Machine-learning estimates, not calculations

formula  theory  remark  work of interfacial separation [J m-2]
L12 VRh3(111) on a B2 NdCd(110) substrate  ML-predicted r²SCAN+rVV10  -  3.4
tetragonal PtS(110) on a trigonal HfSe2(0001) substrate  ML-predicted r²SCAN+rVV10  -  0.4
monoclinic MoO2(100) on a hexagonal La10Si8O3(10-10) substrate  ML-predicted r²SCAN+rVV10  -  1.9
cubic ZnTe(110) on a rhombohedral NaRhO2(10-14) substrate  ML-predicted r²SCAN+rVV10  -  1
P63mc AlN(10-10) on C2/c BiVO4(11-1)  ML-predicted r²SCAN+rVV10  -  1.4
cubic ZnSe2(100) on a cubic HfPdSn(100) substrate  ML-predicted r²SCAN+rVV10  -  2.2
pyrite CuS2(110) on a cubic PbTiO3(110) substrate  ML-predicted r²SCAN+rVV10  this method failed a lab check: work of separation  1
trigonal Ni2In3(10-10) on an orthorhombic CaBr2(100) substrate  ML-predicted r²SCAN+rVV10  this method failed a lab check: work of separation  0.4
rhombohedral AlF3(10-11) on a cubic C(111) substrate  ML-predicted r²SCAN+rVV10  -  1.8
rhombohedral Ba2PCl(10-14) on a rhombohedral AgScO2(01-12) substrate  ML-predicted r²SCAN+rVV10  -  0.9
tetragonal CoSn2(110) on a monoclinic MgMoO4(110) substrate  ML-predicted r²SCAN+rVV10  this method failed a lab check: work of separation  0.4
cubic LaPd3(100) on a hexagonal Ru(0001) substrate  ML-predicted r²SCAN+rVV10  -  3.7
R-3m RbHoSe2(10-14) on F-43m AlSb(110)  ML-predicted r²SCAN+rVV10  -  0.5
P63/mcm Y5Ge3(10-10) on Fd-3m LiZn(100)  ML-predicted r²SCAN+rVV10  -  1.6
H-phase Ti2AlN(0001) on an orthorhombic Y3Ge5(010) substrate  ML-predicted r²SCAN+rVV10  -  3.1
cubic YH2(111) on an orthorhombic Cu3Sn(001) substrate  ML-predicted r²SCAN+rVV10  -  1.6